Predictions of a model fitted to DFT for real and hypothetical materials.

Within ML-r2SCAN+rVV10 with HSE06 band edges, a film of tetragonal indium(101) on tetragonal palladium(II) selenide (100) (remark: this method failed a lab check) is found to have an electron barrier of 0.06 eV.